Predictions of a model fitted to DFT for known or invented materials:

tetragonal Ba4Ga2Te2S5 (space group P4/mbm, no. 127) by ML-HSE06 -> normal-incidence reflectance below the band gap 0.16
trigonal Sr3WIn2O9 (space group P-3m1, no. 164) by ML-HSE06 -> normal-incidence reflectance below the band gap 0.11
Na8Y4I5Cl15 (space group P21/c) by ML-r²SCAN+U and HSE06 -> normal-incidence reflectance below the band gap 0.068
Cs4Mg3Se6 (space group I-4) by ML-HSE06 -> normal-incidence reflectance below the band gap 0.11
hexagonal Cs3U2Br9 (space group P63/mmc, no. 194) by ML-r²SCAN+U+rVV10 and HSE06 -> normal-incidence reflectance below the band gap 0.08
hexagonal In2BAs3O12 (space group P63/m, no. 176) by ML-HSE06 -> normal-incidence reflectance below the band gap 0.065
orthorhombic RbMnZrF7 (space group Cmcm, no. 63) by ML-HSE06 -> normal-incidence reflectance below the band gap 0.038
tetragonal NaZn2GaSe4 (space group I-42m, no. 121) by ML-HSE06 -> normal-incidence reflectance below the band gap 0.16